ML estimates for materials that may not exist (not first-principles results).

* CdSe/CdSe0.8125Te0.1875 interface, strained to InP (001): ML-HSE06 with spin–orbit coupling (remark: this method failed a lab check) conduction band offset ΔE_c (positive if lower in CdSe) 0.10 eV
* HfCoRu2C [P4/mmm, No. 123], C vacancy hopping, path: the easiest: ML-r2SCAN on a learned potential's paths activation barrier for hopping 3.12 eV
* Zn9O8F2 [P-4m2], (100) surface, from the bulk band edges: ML-r2SCAN meta-GGA E_vac − E_VBM 6.32 eV
* R-3m CdCl2(0001) on P21/m TiS3(001): ML-r2SCAN+rVV10 with HSE06 band edges valence band offset ΔE_v (positive if lower in TiS3) -2.99 eV
* CaMn5O7 [P6/mmm, No. 191]: ML-r2SCAN+U Drude plasma frequency 1.81 eV
* amorphous B-Ti-Al-Zr (27 at.% Ti, 11 at.% Al and 9 at.% Zr, balance B): ML-r2SCAN meta-GGA (remark: a learned potential made the glass; the modulus is about 15% above a fully relaxed glass's) Young's modulus of elasticity 217 GPa
* Ga2AsP [R3m, No. 160], N atom occupying an As lattice site (NAs): ML-r2SCAN with HSE06 band edges (remark: further charges may be stable) (0/−) CTL above the VBM 1.72 eV
* HfO2 [Fm-3m, No. 225], O interstitial (O_i), at the chemical potential limit most favorable to the defect: ML-r2SCAN with HSE06 band edges (remark: further charges may be stable) midgap formation energy 1.85 eV
* Hf3O5 [C2, No. 5]: ML-r2SCAN meta-GGA shear modulus 98 GPa
* Ba2IrSi3 [P6/mmm], (10-10) surface: ML-r2SCAN meta-GGA work function Φ 1.97 eV
* TiS2–1L MoSSe (S side down) interface: ML-r2SCAN+rVV10 unrelaxed work of separation W_sep 0.29 J/m^2
* BaSnO3/Ba0.5Pb0.5SnO3 interface, strained to PbHf0.25Sn0.75O3 (001): an ML model of a dielectric-dependent hybrid with spin–orbit coupling (remark: this method failed a lab check) valence band offset ΔE_v (positive if lower in Ba0.5Pb0.5SnO3) -0.45 eV
* a-YO0.91N0.39/Ga2AsP gate stack: ML-r2SCAN with hybrid band edges (remark: a learned potential made the glass; this method failed a lab check) conduction band offset (Y1O0.91N0.39 relative to Ga2AsP) 0.74 eV
* Y2Pb2O7 [Cmc21, No. 36], one yttrium and one lead atom with their lattice sites swapped, charge: 0: ML-r2SCAN meta-GGA E_f (close antisite pair) 0.81 eV
* Sr3Ga2O6 [P6222, No. 180]: ML-r2SCAN+rVV10 shear modulus 41.4 GPa
* amorphous In44Sn26Nb23Zn7 oxide: ML-r2SCAN with HSE06's shift (remark: a learned potential made the glass; this method failed a lab check) estimated Tauc-plot optical bandgap 3.26 eV
* ScLaO3 [P31]: ML-HSE06 hybrid DFT estimated band-gap energy 5.74 eV
* Ba14Ti7H2Pb7SO46 [Cm]: ML-r2SCAN+rVV10 effective hole mass 2.76 m_0
* LaYMg4 [C2, No. 5]: ML-r2SCAN meta-GGA ΔH_f -0.09 eV/atom
* Os2TaAl [P-3m1]: ML-r2SCAN meta-GGA ΔH_f -0.53 eV/atom
* LaY2P3(0 1 1) slab [Immm, No. 71]: ML-r2SCAN+rVV10 work function Φ 3.05 eV
* In0.125Ga0.875Sb/In0.625Al0.375As interface, strained to GaSb (001): ML-HSE06 with spin–orbit coupling (remark: this method failed a lab check) valence band offset ΔE_v (positive if lower in In0.625Al0.375As) 0.70 eV
* Ti3ScSb2 [Ibam], neutral Ti vacancy, Ti-rich: ML-r2SCAN+rVV10 defect formation energy 0.92 eV
* BaPtO2(0 1 0) slab [Cmcm, No. 63], from the bulk band edges: ML-HSE06 hybrid DFT E_vac − E_VBM 2.76 eV
* Lu4CuBO8 [C2/m, No. 12], evaluated at temperature T = 300 K: ML-r2SCAN meta-GGA κ_L (isotopically pure) 3.00 W m⁻¹ K⁻¹
* RhSbSe [P213, No. 198], Cl atom occupying a Se lattice site (ClSe), at the chemical potential limit most favorable to the defect: ML-r2SCAN with HSE06 band edges (remark: further charges may be stable) midgap formation energy 0.69 eV
* MgCdSe2 [P3m1], interstitial Se: ML-r2SCAN+rVV10 with HSE06 band edges (remark: further charges may be stable) (+/0) CTL above the VBM 0.45 eV
* KMn(SO4)(OH) [P21/c], at 300 K: ML-r2SCAN+U κ_L (isotopically pure) 1.32 W m⁻¹ K⁻¹
* Rb2KYCl6 [Fm-3m, No. 225]: ML-r2SCAN+rVV10 ΔH_f -2.46 eV/atom
* Sr(BF4)2(3 1 -2) slab [C2/m, No. 12], from the bulk band edges: ML-HSE06 hybrid DFT E_vac − E_VBM 11.19 eV
* In0.1875Ga0.8125As0.25Sb0.75/In0.625Al0.375Sb interface, strained to GaSb (001): ML-HSE06 with spin–orbit coupling (remark: this method failed a lab check) valence band offset ΔE_v (positive if lower in In0.625Al0.375Sb) -0.11 eV
* As2OTe2(1 0 0) slab [P4/nmm, No. 129]: ML-r2SCAN+rVV10 E_vac − E_VBM 4.82 eV